Machine-learning estimates, not calculations

{"compound": "Fm-3m PtSn2(111) on P42/mnm TiO2(101)", "method": "ML-r2SCAN+rVV10", "remark": "this method failed a lab check: work of separation", "work of separation [J/m²]": 0.66}
{"compound": "germanium difluoride (101) on top of AlGaN2(010) [wurtzite (10-10)]", "method": "ML-r2SCAN+rVV10", "work of separation [J/m²]": 1.25}
{"compound": "scandium monosulfide (100) on top of ZrNi3(10-10)", "method": "ML-r2SCAN+rVV10", "work of separation [J/m²]": 2.28}
{"compound": "nickel monoboride (010) on top of ruthenium diantimonide (010)", "method": "ML-r2SCAN+rVV10", "remark": "this method failed a lab check: work of separation", "work of separation [J/m²]": 1.53}
{"compound": "nickel monoaluminide (110) in contact with hafnium silicate (101) (zircon type)", "method": "ML-r2SCAN+rVV10", "remark": "this method failed a lab check: a work of adhesion's change between two substrates", "work of separation [J/m²]": 1.19}
{"compound": "tantalum hemicarbide (0001) on top of La10Si8O3(10-10)", "method": "ML-r2SCAN+rVV10", "work of separation [J/m²]": 3.02}
{"compound": "sodium(110) on top of ruthenium(10-10)", "method": "ML-r2SCAN+rVV10", "work of separation [J/m²]": 1.77}
{"compound": "YPt2(110) on top of Cu3Au(100)", "method": "ML-r2SCAN+rVV10", "work of separation [J/m²]": 3.19}
{"compound": "Pmn21 WTe2(001) on Pm-3m MgPd(110)", "method": "ML-r2SCAN+rVV10", "work of separation [J/m²]": 0.99}
{"compound": "rhombohedral molybdenum disulfide (0001) on top of cubic germanium telluride (111)", "method": "ML-r2SCAN+rVV10", "work of separation [J/m²]": 0.31}
{"compound": "YPt2(111) on top of lead telluride (100)", "method": "ML-r2SCAN+rVV10", "remark": "this method failed a lab check: work of separation", "work of separation [J/m²]": 1.75}
{"compound": "Fm-3m K2S(111) on Pm-3m KHgF3(100)", "method": "ML-r2SCAN+rVV10", "work of separation [J/m²]": 1.5}
{"compound": "Pt3Ge2(100) on top of potassium nitrate (11-20)", "method": "ML-r2SCAN+rVV10", "remark": "this method failed a lab check: work of separation", "work of separation [J/m²]": 0.54}
{"compound": "Ti2AlN(0001) on top of germanium(111)", "method": "ML-r2SCAN+rVV10", "remark": "this method failed a lab check: work of separation", "work of separation [J/m²]": 3.28}
{"compound": "TaNi3(010) on top of platinum ditelluride (0001)", "method": "ML-r2SCAN+rVV10", "work of separation [J/m²]": 2.34}
{"compound": "P63/mmc Hf(10-10) on P42/mnm ZnF2(110)", "method": "ML-r2SCAN+rVV10", "remark": "this method failed a lab check: work of separation", "work of separation [J/m²]": 2.87}
{"compound": "lanthanum ferrite (100) on top of dicopper tin trisulfide (010)", "method": "ML-r2SCAN+rVV10", "work of separation [J/m²]": 1.25}
{"compound": "neodymium monotelluride (100) on top of hafnium diboride (10-11)", "method": "ML-r2SCAN+rVV10", "work of separation [J/m²]": 1.89}
{"compound": "P42/mnm NiF2(100) on C2/m AlNbO4(20-1)", "method": "ML-r2SCAN+rVV10", "work of separation [J/m²]": 0.68}
{"compound": "yttrium dodecaboride (110) on top of Mo3Te4(01-12)", "method": "ML-r2SCAN+rVV10", "work of separation [J/m²]": 1.32}
{"compound": "I4/mmm BaO2(001) on I-42d CuInS2(110)", "method": "ML-r2SCAN+rVV10", "work of separation [J/m²]": 0.57}
{"compound": "iridium(001) in contact with beryllium oxide (11−20) (wurtzite type)", "method": "ML-r2SCAN+rVV10", "remark": "this method failed a lab check: a work of adhesion's change between two substrates", "work of separation [J/m²]": 1.09}
{"compound": "diiron boride (101) on top of Ti5Al2C3(0001)", "method": "ML-r2SCAN+rVV10", "work of separation [J/m²]": 4.76}
{"compound": "thallium bismuth telluride (0001) on top of CaMg2Bi2(0001)", "method": "ML-r2SCAN+rVV10", "work of separation [J/m²]": 0.6}